At the ML-r2SCAN+U and HSE06 level, monoclinic MnAsO4·H2O (C2/c, no. 15) shows an optical permittivity ε_opt of 3.25.
At the ML-r2SCAN+rVV10 with HSE06 band edges level, the point defect V_Na in cubic NaPrS2 (Fd-3m, no. 227) (optimal growth conditions for forming the defect) (remark: further charges may be stable) shows a formation energy with the Fermi level at midgap of 0.76 eV.
At the ML-HSE06 level, triclinic OsP4Si4(10-1) (P1, no. 1) (from the bulk band edges) shows an E_vac − E_VBM of 5.81 eV.
According to ML-r²SCAN, hexagonal CoOSSr (P63mc, no. 186) has an average electron effective mass of 4.8 m0.